compound; symmetry; theory; resistivity at 300 K [μΩ cm]
Mn2Ga2Pd; P-3m1; ML-DFT-PBEsol; 25.6
HfZrC2; R-3m; ML-DFT-PBEsol; 13.6